ML estimates for possibly hypothetical materials (not calculations):

We ran ML-r2SCAN+rVV10 on amorphous Y86N14 at 2.351 g/cm³ (remark: a learned potential made the glass) and found that its formation energy E_f is -0.33 eV atom⁻¹.

When amorphous Si75B19W6 oxynitride with 17% N is calculated with ML-r2SCAN+rVV10 (remark: a learned potential made the glass), the formation energy E_f is -2.48 eV atom⁻¹.

We ran ML-r2SCAN+rVV10 on amorphous C40Ag35In25 oxide (remark: a learned potential made the glass) and found that its formation energy E_f is -1.62 eV atom⁻¹.

When cobalt-lanthanum-tungsten glass (57 at.% Co, 31 at.% La and 12 at.% W) is calculated with ML-r2SCAN (remark: a learned potential made the glass), the formation energy E_f is 0.13 eV atom⁻¹.

We ran ML-r2SCAN+rVV10 on Si31.3Mg4.7O57.6N6.4 glass (remark: a learned potential made the glass) and found that its formation energy E_f is -2.74 eV atom⁻¹.

When Zr29Ti6.6B3.1O32.5N28.8 glass is calculated with ML-r2SCAN+rVV10 (remark: a learned potential made the glass), the formation energy E_f is -2.57 eV atom⁻¹.

We ran ML-r2SCAN+rVV10 on amorphous Sb14P5Te81 (remark: a learned potential made the glass) and found that its formation energy E_f is 0.09 eV atom⁻¹.

When gallium-arsenic-tellurium-selenium glass (48 at.% Ga, 14 at.% As, 16 at.% Te and 22 at.% Se) is calculated with ML-r2SCAN+rVV10 (remark: a learned potential made the glass), the formation energy E_f is -0.35 eV atom⁻¹.

We ran ML-r2SCAN+rVV10 on Ti27Te6.3O66.7 glass (remark: a learned potential made the glass) and found that its formation energy E_f is -2.86 eV atom⁻¹.

When amorphous Ge30Sn18Se52 is calculated with ML-r2SCAN+rVV10 (remark: a learned potential made the glass), the formation energy E_f is -0.21 eV atom⁻¹.

When Al18.1B14Li13.1O54.8 glass is calculated with ML-r2SCAN+rVV10 (remark: a learned potential made the glass), the formation energy E_f is -2.83 eV atom⁻¹.

We ran ML-r2SCAN+rVV10 on amorphous Al61Si26Ca13 oxide (remark: a learned potential made the glass) and found that its formation energy E_f is -3.18 eV atom⁻¹.

When In19.6Mg7.8Sn6.7Ge5.1O60.8 glass is calculated with ML-r2SCAN+rVV10 (remark: a learned potential made the glass), the formation energy E_f is -1.96 eV atom⁻¹.

We ran ML-r2SCAN+rVV10 on Zn21.9Ba15.1Ti8.7O54.3 glass (remark: a learned potential made the glass) and found that its formation energy E_f is -2.52 eV atom⁻¹.

When Y13.9Zr13.9Si7.8O64.3 glass is calculated with ML-r2SCAN+rVV10 (remark: a learned potential made the glass), the formation energy E_f is -3.60 eV atom⁻¹.

When bismuth-tellurium-selenium glass (15 at.% Bi, 80 at.% Te and 5 at.% Se) is calculated with ML-r2SCAN+rVV10 (remark: a learned potential made the glass), the formation energy E_f is 0.03 eV atom⁻¹.